La2O5Ag in I4/mmm / ML-r2SCAN / shear elastic modulus: 48.2 GPa
trigonal LaScAg in P-3, no. 147 / ML-r2SCAN / ω<sub>p</sub>: 2.03 eV
cubic Ir(100) on orthorhombic InS(101) / ML-r2SCAN+rVV10 with HSE06 band edges (remark: this method failed a lab check) / n-type barrier height: 0.54 eV
orthorhombic Cs<sub>3</sub>KAs<sub>4</sub>Os<sub>4</sub>O<sub>20</sub> in Pcca, no. 54 / ML-r2SCAN / effective mass of electrons: 4.0 m_e
monoclinic NaHfNiAgO<sub>4</sub> in P2/c, no. 13 / ML-r2SCAN+U / compression modulus: 122 GPa
β-(Al<sub>0.75</sub>In<sub>0.25</sub>)<sub>2</sub>O<sub>3</sub>/β-(Al<sub>0.625</sub>Ga<sub>0.375</sub>)<sub>2</sub>O<sub>3</sub> heterojunction, (010) orientation, at the in-plane lattice constant of β-Ga<sub>2</sub>O<sub>3</sub> / an ML model of a dielectric-dependent hybrid+SOC (remark: this method failed a lab check) / conduction band step from β-Al<sub>1.5</sub>In<sub>0.5</sub>O<sub>3</sub> to β-Al<sub>1.25</sub>Ga<sub>0.75</sub>O<sub>3</sub>: 0.49 eV
monoclinic Na<sub>3</sub>AcBi<sub>2</sub>Se<sub>4</sub>S<sub>2</sub> in C2/m, no. 12 / ML-r2SCAN / compression modulus: 38.1 GPa
cubic YPt<sub>2</sub>(100) on hexagonal MgMoN<sub>2</sub>(10-12) / ML-r2SCAN+rVV10 with HSE06 band edges (remark: this method failed a lab check) / n-type barrier height: 1.22 eV
tetragonal Li<sub>5</sub>Nd<sub>4</sub>Ge<sub>4</sub>O<sub>16</sub>F in I-4, no. 82 / ML-r2SCAN, quasi-harmonic to first order / r²SCAN orientation-averaged coefficient of linear thermal expansion at room temperature: 11.2 10⁻⁶/K
rhombohedral Lu<sub>3</sub>Mg<sub>2</sub>N<sub>4</sub> in R3m, no. 160 / ML-r2SCAN / compression modulus: 143 GPa
SrHg7Ge16I32 in R-3m / ML-r2SCAN+rVV10 / predicted bandgap energy: 1.50 eV
monoclinic Li<sub>2</sub>PbO<sub>3</sub> in C2/c, no. 15 / ML-HSE06 / optical permittivity ε<sub>opt</sub>: 4.36
monoclinic In<sub>2</sub>AsS<sub>3</sub> in C2/m, no. 12 / ML-r2SCAN / predicted bandgap energy: 0.46 eV
InGaP (In fraction 0.6875)/GaAsSb (Sb fraction 0.6875) heterojunction, (001) orientation, at the in-plane lattice constant of Si<sub>0.75</sub>Ge<sub>0.25</sub> / ML-HSE06+SOC (remark: this method failed a lab check) / valence band step from GaAs<sub>0.3125</sub>Sb<sub>0.6875</sub> to In<sub>0.6875</sub>Ga<sub>0.3125</sub>P: -1.21 eV
monoclinic BaZn<sub>2</sub>In<sub>4</sub>Ag<sub>15</sub>Pt (11-3) surface in Cm, no. 8 / ML-RPBE / H adsorption energy (RPBE): -0.17 eV
tetragonal Sc<sub>3</sub>ZrPd<sub>2</sub> in P4/mmm, no. 123 / ML-r2SCAN / shear elastic modulus: 37.4 GPa
Rb3GdHf2O4N2 in C2/m, Rb migration by the vacancy mechanism, charge: 3, path: the easiest / ML-r2SCAN+U on a learned potential's paths / diffusion barrier: 0.47 eV
monoclinic BaSrY<sub>2</sub>S<sub>5</sub> in P2<sub>1</sub>/m, no. 11, neutral sulfur vacancy, S-rich / ML-HSE06 / formation energy: 4.31 eV
Mg15BeSi16As24P8 in P1, (12-2) surface / ML-r2SCAN / specific surface energy: 0.79 J/m^2
orthorhombic Ho<sub>3</sub>Nb<sub>4</sub>Ni<sub>6</sub>Ge<sub>3</sub>B<sub>6</sub> in Pmmm, no. 47 / ML-PBEsol / bulk resistivity at room temperature: 62 μΩ-cm
amorphous In28Ge13As7Se52 / ML-r2SCAN with HSE06's shift (remark: a learned potential made the glass; this method failed a lab check) / predicted Tauc band gap: 1.03 eV
monoclinic NaAsS<sub>2</sub> in Cc, no. 9 / ML-r2SCAN+rVV10 / effective mass of electrons: 0.60 m_e
orthorhombic Rb<sub>2</sub>S<sub>3</sub> in Cmc2<sub>1</sub>, no. 36, rubidium interstitial migration, ion charge: 1, path: the easiest / ML-r2SCAN+rVV10 on a learned potential's paths / diffusion barrier: 0.24 eV
hexagonal Tm(0001)/cubic Pt(111) stack / ML-r2SCAN+rVV10 (remark: this method failed a lab check) / ideal work of separation (W<sub>sep</sub>): 5.56 J/m^2
monoclinic Mn<sub>4</sub>Se<sub>2</sub>S<sub>3</sub> in C2/m, no. 12 / ML-r2SCAN / formation energy: -0.90 eV/atom
rhombohedral Te<sub>3</sub>Zn (11-20) surface in R3, no. 146 / ML-r2SCAN / specific surface energy: 0.20 J/m^2
tetragonal SrNb<sub>2</sub>Ir<sub>2</sub> in I4/mmm, no. 139 / ML-r2SCAN / shear elastic modulus: 54 GPa
crystalline SrWC<sub>2</sub>–a-HfO<sub>2</sub> interface, with 7 interfacial O atoms per nm² / ML-r2SCAN (remark: a learned potential made the glass; this method failed a lab check) / effective work function: 3.72 eV
rhombohedral Cd<sub>6</sub>In<sub>4</sub>Se<sub>5</sub>S<sub>7</sub> in R3m, no. 160 / ML-HSE06 with spin-orbit coupling / predicted bandgap energy: 0.82 eV
Ba2Y2S5 in Pnma / ML-r2SCAN / effective mass of electrons: 0.62 m_e
non-crystalline 51.5Al<sub>2</sub>O<sub>3</sub>·46.2SiO<sub>2</sub>·2.3Ta<sub>2</sub>O<sub>5</sub> / ML-HSE06 (remark: a learned potential made the glass) / predicted electronic gap counting tail states: 5.47 eV
cubic Mg<sub>6</sub>PdO<sub>8</sub> in Fm-3m, no. 225 / ML-r2SCAN / shear elastic modulus: 104 GPa